Learned estimates of DFT results for known or invented materials (not first-principles results)

crystal  symmetry  case  method  remark  result
Pt9Se  P4/nmm  -  ML-r²SCAN+rVV10  -  formation energy 0.0 eV/atom
cubic Ca1 Cd3 S4  P$\bar{4}$3m  $\mathrm{S_{Cd}}$  ML-r²SCAN+rVV10 with HSE06 band edges  further charges may be stable  E(1+/0) - E$_{VBM}$ 0.9 eV
tetragonal Ag3 Pd4 Sb1(100) slab  I4/mmm  -  ML-DFT (r2SCAN)  -  surface energy γ 1.1 J m⁻²
orthorhombic Cd2 I3 Mg1 O18 Sc3  Pmma  -  ML-DFT (r2SCAN)  -  estimated band-gap energy 2.1 eV
amorphous MgGaLaO$_x$ (Mg:Ga:La = 57:38:5)  -  -  ML-DFT (r2SCAN)  a learned potential made the glass  energy of formation per atom -2.6 eV/atom
solid solution of tin in gold at a temperature of 800 K  -  -  ML-DFT (r2SCAN)  -  free energy of grain boundary segregation -0.3 eV
triclinic Ag1 La1 S1 Se1  P1  -  ML-r²SCAN+rVV10  -  estimated band-gap energy 1.4 eV
β-Al1.25In0.25Ga0.5O3/β-Al0.25Ga1.75O3 on β-Al1.25Ga0.75O3(−201)  -  -  an ML model of a dielectric-dependent hybrid + SOC  this method failed a lab check  conduction band step from β-Al$_{1.25}$In$_{0.25}$Ga$_{0.5}$O$_3$ to β-Al$_{0.25}$Ga$_{1.75}$O$_3$ -0.6 eV
monoclinic Ba2 Si1 Te4  P2$_1$/m  $\mathrm{H_{i}}$  an ML model of the study of a defect (r²SCAN, against HSE06's band edges)  further charges may be stable  ΔH$_f$ of the defect at E$_F$ = E$_{VBM}$ + E$_g$/2 in its most favorable growth limit 1.7 eV
tetragonal Nb1 P1 S6  I4$_1$/acd  -  ML-hybrid DFT (HSE06)  -  estimated band-gap energy 1.7 eV
MoSi$_2$(001)/ThOTe(001) interface  -  -  ML-r²SCAN+rVV10 with HSE06 band edges  this method failed a lab check  n-type Schottky barrier -0.2 eV
YNb3In2C2  P3m1  -  ML-DFT (r2SCAN)  -  plasma frequency ω$_p$ 3.0 eV